Surrogate-model predictions

ML-r2SCAN+rVV10 run on Ti3AlN(100) [Pm-3m] grown on ZrB2(10-11) [P6/mmm] finished: interface separation energy = 3.4 J m-2
ML-r2SCAN+rVV10 run on Ag3AsS4(010) [Pmn21] grown on Mg2Si(111) [Fm-3m] finished: interface separation energy = 1.2 J m-2